Machine-learning estimates, not calculations

baddeleyite-type HfO$_{2}$, vanadium interstitial next to Ag replacing Hf / ML-predicted HSE06 (remark: shallow levels aren't counted) / double donor level (2+/+) above E$_{v}$ 0.9 eV
cubic InP in F-43m, Se-F pair (Se$_{\mathrm{P}}$–F$_{\mathrm{P}}$) / surrogate HSE06 (remark: shallow levels aren't counted) / transition level (3+/+) above E$_{v}$ 0.53 eV
argutite (GeO$_{2}$), Co-F pair (Co$_{\mathrm{i}}$–F$_{\mathrm{O}}$) / ML-predicted HSE06 (remark: shallow levels aren't counted) / transition level (4+/3+) above E$_{v}$ 0.13 eV
cubic Y$_{2}$O$_{3}$ in Ia-3, Ni-Zr pair (Ni$_{\mathrm{i}}$–Zr$_{\mathrm{Y}}$) / ML-HSE06 (remark: shallow levels aren't counted) / triple donor level (3+/2+) above E$_{v}$ 1.63 eV
cubic BAs, H-In pair (H$_{\mathrm{i}}$–In$_{\mathrm{B}}$) / surrogate HSE06 (remark: shallow levels aren't counted) / donor level (+/0) above E$_{v}$ 0.88 eV
alpha-GaN, Be-Sn pair (Be$_{\mathrm{i}}$–Sn$_{\mathrm{Ga}}$) / ML-HSE06 (remark: shallow levels aren't counted) / transition level (3+/+) above E$_{v}$ 2.64 eV
wurtzite AlN in P6$_{3}$mc, Be-Ca pair (Be$_{\mathrm{i}}$–Ca$_{\mathrm{Al}}$) / ML-predicted HSE06 (remark: shallow levels aren't counted) / transition level (+/-) above E$_{v}$ 4.56 eV
2H-WS2 in P63/mmc, Ag on W's site next to Ca on W's site / ML-estimated HSE06 (remark: shallow levels aren't counted) / triple acceptor level (2-/3-) above E$_{v}$ 1.34 eV